1. Y8Mg (space group I4/mmm): ML-DFT-r2SCAN Q_LSP (−ε′/ε″) at 633 nm 0.33
2. Ni3Sb2Te2 (space group C2/m): ML-DFT-r2SCAN Q_LSP (−ε′/ε″) at 633 nm 0.46
3. Mn4AuAlI2 (space group P-6m2): ML-DFT-r2SCAN Q_LSP (−ε′/ε″) at 633 nm 0.02
4. Ag3Gd2In2 (space group C2/m): ML-DFT-r2SCAN Q_LSP (−ε′/ε″) at 633 nm 0.26
5. GdZn5 (space group P6/mmm): ML-DFT-r2SCAN Q_LSP (−ε′/ε″) at 633 nm 0.03
6. MnRuAl3 (space group I4mm): ML-DFT-r2SCAN Q_LSP (−ε′/ε″) at 633 nm 0.02
7. BaNi2Ge2 (space group P4/nmm): ML-DFT-r2SCAN Q_LSP (−ε′/ε″) at 633 nm 0.53
8. Sr2RhZn3Ir4 (space group P-4m2): ML-DFT-r2SCAN Q_LSP (−ε′/ε″) at 633 nm 0.23
9. Ni4Pd2Pt12W3 (space group I4mm): ML-DFT-r2SCAN Q_LSP (−ε′/ε″) at 633 nm 0.35
10. Co5NbSn2 (space group P-4m2): ML-DFT-r2SCAN Q_LSP (−ε′/ε″) at 633 nm 0.02
11. Y3In3Ga2Rh4 (space group P4/mmm): ML-DFT-r2SCAN Q_LSP (−ε′/ε″) at 633 nm 0.10
12. Y6P2TeS3 (space group C2/m): ML-DFT-r2SCAN Q_LSP (−ε′/ε″) at 633 nm 0.46
13. CaRh (space group Pnma): ML-DFT-r2SCAN Q_LSP (−ε′/ε″) at 633 nm 0.01
14. Y2AgAu4Ga3 (space group P-4m2): ML-DFT-r2SCAN Q_LSP (−ε′/ε″) at 633 nm 0.99
15. CaCePd4Si4 (space group P4/mmm): ML-DFT-r2SCAN Q_LSP (−ε′/ε″) at 633 nm 0.66
16. Ca2AuSb3 (space group Cm): ML-DFT-r2SCAN Q_LSP (−ε′/ε″) at 633 nm 0.06
17. BaCa5Mg2 (space group Immm): ML-DFT-r2SCAN Q_LSP (−ε′/ε″) at 633 nm 1.59
18. TiTa2W5In (space group P4/nmm): ML-DFT-r2SCAN Q_LSP (−ε′/ε″) at 633 nm 0.01
19. Al3Pd12Sn (space group P4/mmm): ML-DFT-r2SCAN Q_LSP (−ε′/ε″) at 633 nm 0.12
20. ZnAg5GeAu6 (space group P-62m): ML-DFT-r2SCAN Q_LSP (−ε′/ε″) at 633 nm 1.37
21. Y2ScSiPt6Au3 (space group Amm2): ML-DFT-r2SCAN Q_LSP (−ε′/ε″) at 633 nm 0.05
22. Sr2V7Ga (space group P-4m2): ML-DFT-r2SCAN Q_LSP (−ε′/ε″) at 633 nm 0.06
23. Sc4SnGe5 (space group P4/mmm): ML-DFT-r2SCAN Q_LSP (−ε′/ε″) at 633 nm 0.27
24. Zr2Ni2Sb3AsRu2 (space group P1): ML-DFT-r2SCAN Q_LSP (−ε′/ε″) at 633 nm 0.00
25. Ca2Mn4CuAs3 (space group R3): ML-DFT-r2SCAN Q_LSP (−ε′/ε″) at 633 nm 0.02
26. ZrAlVCd7Fe2 (space group P-6m2): ML-DFT-r2SCAN Q_LSP (−ε′/ε″) at 633 nm 0.18
27. Sc3Au4Si2 (space group C2/m): ML-DFT-r2SCAN Q_LSP (−ε′/ε″) at 633 nm 0.07
28. CaHf6As8 (space group Fm-3m): ML-DFT-r2SCAN Q_LSP (−ε′/ε″) at 633 nm 0.01
29. Y3Rh4Hg (space group R-3m): ML-DFT-r2SCAN Q_LSP (−ε′/ε″) at 633 nm 0.31
30. NbCoRhPd (space group Pmmm): ML-DFT-r2SCAN Q_LSP (−ε′/ε″) at 633 nm 0.00
31. HfFe2Ir (space group Ama2): ML-DFT-r2SCAN Q_LSP (−ε′/ε″) at 633 nm 0.06
32. Ir4CuPt4 (space group I4/mmm): ML-DFT-r2SCAN Q_LSP (−ε′/ε″) at 633 nm 0.77